Machine-learning estimates, not calculations

Im-3m Mo(110) on I-42m Cu2ZnGeSe4(101) / estimated r2SCAN+rVV10 (remark: this method failed a lab check: work of separation) / work of separation 2.83 J/m²
rhombohedral KHoS2 (0001) covered by cubic BaSnO3 (100) / estimated r2SCAN+rVV10 / work of separation 0.66 J/m²
δ-NbN (100) covered by orthorhombic Hf3AlN (010) / estimated r2SCAN+rVV10 / work of separation 3.36 J/m²
P4/mmm TiAl(001) on Cmcm ZrGe2(010) / estimated r2SCAN+rVV10 / work of separation 4.6 J/m²
hexagonal Ta4AlC3 (0001) covered by fcc Cu (111) / estimated r2SCAN+rVV10 / work of separation 4.21 J/m²
tetragonal Zr3Te (110) covered by tetragonal Zr2Ni (211) / estimated r2SCAN+rVV10 / work of separation 3.64 J/m²
cubic Dy2O3 (110) covered by monoclinic Sr2B2O5 (001) / estimated r2SCAN+rVV10 / work of separation 2.05 J/m²
rhombohedral Al2O3 (01-12) covered by C15 ZrW2 (111) / estimated r2SCAN+rVV10 (remark: this method failed a lab check: work of separation) / work of separation 2.18 J/m²
cubic LiCl (100) covered by cubic LaAlO3 (100) / estimated r2SCAN+rVV10 / work of separation 0.88 J/m²
P63/mmc Ta2AlC(0001) on I4/mmm OsAl2(101) / estimated r2SCAN+rVV10 (remark: this method failed a lab check: work of separation) / work of separation 4.43 J/m²
cubic YPd3 (100) covered by body-centered tetragonal In (101) / estimated r2SCAN+rVV10 / work of separation 3.07 J/m²
hexagonal Si3N4 (10-10) covered by cubic HfRu (110) / estimated r2SCAN+rVV10 (remark: this method failed a lab check: work of separation) / work of separation 3.7 J/m²
bcc Na (100) covered by cubic Ir (110) / estimated r2SCAN+rVV10 / work of separation 2.13 J/m²
tetragonal Zr2Si (211) covered by orthorhombic PtGe (101) / estimated r2SCAN+rVV10 / work of separation 3.24 J/m²
monoclinic BiVO4 (010) covered by cubic PdCu3 (100) / estimated r2SCAN+rVV10 (remark: this method failed a lab check: work of separation) / work of separation 1.31 J/m²
hexagonal Mo2GaC (0001) covered by cubic Fe (100) / estimated r2SCAN+rVV10 / work of separation 5.01 J/m²